Machine-learning estimates, not calculations

According to ML-HSE06, the Be_Si-Cu_Si complex in low quartz (SiO2) (remark: shallow levels aren't counted) has a transition level above valence band (-4/-5) of 6.07 eV. According to ML-predicted HSE06, the Li_i defect directly beside the Mg-on-Hf substitution in polar orthorhombic HfO2 has a charge-neutral pair binding energy of 5.15 eV.